Machine-learned estimates follow: all values approximate what the named method would give, and none is a calculation or measurement. Some random noise has been added.

Here the work of separation after relaxation for a film of Al(111) on TaSi2(11-21) (C40 structure) with N at a coverage of 1/3 ML at the interface (remark: not checked against measurements) is given by ML-r2SCAN as 1.7 J/m².
Turning to a film of AgMg(110) on Mg-ended MgB2(0001) (aluminium diboride structure) with 4.5 N atoms per square nanometre at the interface (remark: not checked against measurements), the ML-r2SCAN relaxed separation work (lower of the values for leaving the impurity on the film or on the substrate) amounts to about 2.5 J/m2.
Turning to Mo(110) on La2SiO5(-101) (X1 oxyorthosilicate structure) with 13.1 O atoms per square nanometre trapped beneath the film (remark: this method failed a lab check: a work of adhesion's change between two substrates), the ML-r2SCAN+rVV10 work of adhesion (energy per area to part the interface into relaxed surfaces, leaving the impurity where the energy is lower) amounts to 0.49 J/m2.
The ML-r2SCAN value of the relaxed adhesion energy (work per area to split the interface, minimized over which surface keeps the impurity) for TiN(001)/Ta2C(01-12) (anti-CdI2 structure) with 7.4 atoms of Cl per square nanometre between film and substrate (remark: not checked against measurements) is 0.4 J/m².
With the ML-r2SCAN functional, the work of separation for the interface between Au(111) and B-ended TiB2(0001) (aluminium diboride structure) containing a sheet density of 1.8e14 C atoms per cm² (remark: not checked against measurements) works out to 1.7 J/m².
The ML-r2SCAN prediction for the work of separation (relaxed separated slabs minus the joined interface, per unit area, with the impurity on its preferred side) of the Sn(100)/rock salt-type BaO(001) interface after the addition of C at a dose of 5.5e14 cm^-2 (remark: not checked against measurements) is 0.2 J/m².
